About these data: all values are estimated by a machine-learned model of the named method and are neither calculated nor measured. Some random noise has been added.

Note that the estimated r2SCAN segregation energy (energy change on moving the dopant from inside the semiconductor to its most stable interface site) for an extra Zn atom between lattice sites at the interface of amorphous Y2O3 on Si(001) (remark: an idealized interface; a learned potential made the glass) is -0.8 eV.
For the neutral-state binding energy for the Re-on-Ge substitution with an extra Na atom between lattice sites as its nearest neighbour in Ge, the estimated HSE06 value is 1.32 eV.
In the case of Cu at a site normally held by Si and a single Nb interstitial in adjacent positions in the SiGe, ordered as zinc blende (the real alloy is random) lattice, the neutral-pair binding energy (positive when the pair is more stable than its separate neutral parts) from estimated HSE06 is 1.94 eV.
In the case of the complex formed when a single Zr interstitial joins a dopant-vacancy complex of composition TeV in silicon, the incremental binding energy (separate cluster and interstitial minus the combined complex, all neutral) from estimated HSE06 is 3.3 eV.
